Machine-learning estimates, not calculations

I41/amd TiO2(101) on Fm-3m NaBr(110) was studied in ML-estimated r2SCAN+rVV10, where its interface separation energy equals 0.41 J/m².
Within ML-estimated r2SCAN+rVV10, ferroelectric orthorhombic ZrO2(100) covered by ZnTiO3(10-14) is found to have an interface separation energy of 1.47 J/m².
Within ML-estimated r2SCAN+rVV10, GaPO4(0001) covered by MgPdF6(0001) is found to have an interface separation energy of 1.74 J/m².
Ir2Si(001) covered by NbIr(110) was studied in ML-estimated r2SCAN+rVV10, where its interface separation energy equals 5.09 J/m².
Within ML-estimated r2SCAN+rVV10, ZrTe5(010) covered by Ir(110) is found to have an interface separation energy of 2.05 J/m².
Ag5SbS4(110) covered by Hf3AlN(001) was studied in ML-estimated r2SCAN+rVV10 (remark: this method failed a lab check: work of separation), where its interface separation energy equals 2.45 J/m².
Within ML-estimated r2SCAN+rVV10, R-3m B13C2(01-12) on P63/mmc V2AlC(0001) is found to have an interface separation energy of 6.62 J/m².
CoGa(110) covered by Pb(100) was studied in ML-estimated r2SCAN+rVV10, where its interface separation energy equals 1.57 J/m².
HoHg(111) covered by YPt2(111) was studied in ML-estimated r2SCAN+rVV10, where its interface separation energy equals 3.73 J/m².
ScNbO4(010) covered by trigonal GeO2(10-11) was studied in ML-estimated r2SCAN+rVV10, where its interface separation energy equals 1.25 J/m².
V(110) on Li3PO4(110) (lithiophosphate structure) was studied in ML-estimated r2SCAN+rVV10 (remark: this method failed a lab check: a work of adhesion's change between two substrates), where its work of interfacial separation per unit area equals 0.8 J/m².
Hf5Al3N(10-10) covered by TiSi2(111) [Fddd] was studied in ML-estimated r2SCAN+rVV10, where its interface separation energy equals 3.17 J/m².
Within ML-estimated r2SCAN+rVV10, NiSi(001) covered by HfB2(0001) is found to have an interface separation energy of 4.43 J/m².
Within ML-estimated r2SCAN+rVV10, OsSb2(101) covered by CsPbF3(100) is found to have an interface separation energy of 0.75 J/m².
Within ML-estimated r2SCAN+rVV10, SnO2(100) covered by ZrGeTe4(010) is found to have an interface separation energy of 0.24 J/m².
Within ML-estimated r2SCAN+rVV10, P63/mmc Ti2GaC(0001) on Pnma GdAlO3(110) (remark: this method failed a lab check: work of separation) is found to have an interface separation energy of 2.81 J/m².
Within ML-estimated r2SCAN+rVV10, Pm-3m NbIr3(110) on Pnma YScO3(110) (remark: this method failed a lab check: work of separation) is found to have an interface separation energy of 1.92 J/m².
Within ML-estimated r2SCAN+rVV10, La2BiO2(101) covered by V3B2(100) is found to have an interface separation energy of 2.24 J/m².
Pm-3m HoTl(100) on Pm-3m ZrRh3(100) was studied in ML-estimated r2SCAN+rVV10, where its interface separation energy equals 4.51 J/m².
Within ML-estimated r2SCAN+rVV10, IrO2(110) covered by YPo(100) is found to have an interface separation energy of 3.56 J/m².
F-43m CuI(110) on P42/mnm GeO2(110) was studied in ML-estimated r2SCAN+rVV10, where its interface separation energy equals 0.57 J/m².
Cmcm ZrGe2(021) on Fm-3m ThO2(110) was studied in ML-estimated r2SCAN+rVV10 (remark: this method failed a lab check: work of separation), where its interface separation energy equals 0.67 J/m².
Within ML-estimated r2SCAN+rVV10, ScAs(100) covered by LaZn(110) is found to have an interface separation energy of 1.49 J/m².
AgBr(100) covered by Ni3Sn4(100) was studied in ML-estimated r2SCAN+rVV10 (remark: this method failed a lab check: work of separation), where its interface separation energy equals 1.48 J/m².
Within ML-estimated r2SCAN+rVV10, HfSi2(010) covered by Nb5Te4(110) is found to have an interface separation energy of 1.91 J/m².
Within ML-estimated r2SCAN+rVV10, SrMg2Bi2(0001) covered by AlB2-type YSi2(10-10) (remark: this method failed a lab check: work of separation) is found to have an interface separation energy of 0.77 J/m².
Within ML-estimated r2SCAN+rVV10, AlPO4(0001) covered by tetragonal MoO2(101) (remark: this method failed a lab check: work of separation) is found to have an interface separation energy of 1.7 J/m².
Within ML-estimated r2SCAN+rVV10, NdPt2(111) covered by PdSb2(111) is found to have an interface separation energy of 2.73 J/m².
Within ML-estimated r2SCAN+rVV10, Pnma Nb2C(201) on Fd-3m Si(110) (remark: this method failed a lab check: work of separation) is found to have an interface separation energy of 3.56 J/m².
Within ML-estimated r2SCAN+rVV10, NiAs(10-10) covered by Rh(111) is found to have an interface separation energy of 3.13 J/m².
Within ML-estimated r2SCAN+rVV10, Pm-3m NiAl(111) on R-3m CuCrO2(1-102) (remark: this method failed a lab check: work of separation) is found to have an interface separation energy of 1.74 J/m².
CeO2(110) covered by ErAuSn(110) was studied in ML-estimated r2SCAN+rVV10, where its interface separation energy equals 1.95 J/m².